Machine-learning estimates, not calculations

{"formula": "orthorhombic Li₂PdO₂ (001)/cubic MgAl₂O₄ (100) interface", "xc": "estimated r2SCAN+rVV10", "work of separation [J/m²]": 1.8}
{"formula": "Im-3m Li(110) on Pm-3m YB6(110)", "xc": "estimated r2SCAN+rVV10", "work of separation [J/m²]": 2.5}
{"formula": "I-42d CuInSe2(110) on P21/c LaTaO4(100)", "xc": "estimated r2SCAN+rVV10", "work of separation [J/m²]": 0.7}
{"formula": "R-3m KLaTe2(0001) on Fm-3m CaO(100)", "xc": "estimated r2SCAN+rVV10", "work of separation [J/m²]": 0.3}